Machine-learning estimates, not calculations

Task: estimate the ML-estimated r2SCAN+rVV10 result for Pa-3 RuSe2(100) on P4/nmm BaHCl(101).
Answer: work of separation (WoS) 1.04 J/m²

Q: What does ML-estimated r2SCAN+rVV10 give for AlInN₂(010) [wurtzite (10-10)] grown on Sr₃V₂O₈(0001)?
A: The work of separation (WoS) is 1.18 J/m².

Task: estimate the ML-estimated r2SCAN+rVV10 result for Cu₂CdSnTe₄(001) grown on DyCl₃(001).
Answer: work of separation (WoS) 0.15 J/m²

Q: What does ML-estimated r2SCAN+rVV10 give for SrTl(111) grown on PtCoO₂(0001)?
A: The work of separation (WoS) is 3.63 J/m².

Q: What does ML-estimated r2SCAN+rVV10 give for Sc₂C(0001) grown on Hf(0001)?
A: The work of separation (WoS) is 3.39 J/m².

Task: estimate the ML-estimated r2SCAN+rVV10 result for CrN(100) grown on BiInO₃(010).
Answer: work of separation (WoS) 1.57 J/m²

Q: What does ML-estimated r2SCAN+rVV10 give for NbGe₂(10-11) grown on Cr₂AlC(0001)?
A: The work of separation (WoS) is 4.1 J/m².

Task: estimate the ML-estimated r2SCAN+rVV10 result for CuAl(11-2) grown on PbS(100) (remark: this method failed a lab check: work of separation).
Answer: work of separation (WoS) 1.11 J/m²

Task: estimate the ML-estimated r2SCAN+rVV10 result for Ti₃InN(100) grown on Ca(100).
Answer: work of separation (WoS) 1.45 J/m²

Q: What does ML-estimated r2SCAN+rVV10 give for Fm-3m Al(111) on P3121 GaPO4(10-12) (remark: this method failed a lab check: work of separation)?
A: The work of separation (WoS) is 1.66 J/m².

Q: What does ML-estimated r2SCAN+rVV10 give for TiSi₂(111) (Fddd) grown on LaCu₂(10-10)?
A: The work of separation (WoS) is 2.7 J/m².

Task: estimate the ML-estimated r2SCAN+rVV10 result for MoB₂(10-14) grown on Ag₂F(01-11).
Answer: work of separation (WoS) 1.91 J/m²

Task: estimate the ML-estimated r2SCAN+rVV10 result for Pnma Ni2Si(101) on P2/c InTaO4(010) (remark: this method failed a lab check: work of separation).
Answer: work of separation (WoS) 1.74 J/m²

Task: estimate the ML-estimated r2SCAN+rVV10 result for Sr(0001) grown on δ-NbN(100).
Answer: work of separation (WoS) 1.18 J/m²

Task: estimate the ML-estimated r2SCAN+rVV10 result for P213 CoSi(111) on Pm-3n Nb3Sn(110).
Answer: work of separation (WoS) 4.49 J/m²

Task: estimate the ML-estimated r2SCAN+rVV10 result for Sr₂Ru₃O₁₀(10-1) grown on Ba₂HfS₄(001) (remark: this method failed a lab check: work of separation).
Answer: work of separation (WoS) 0.83 J/m²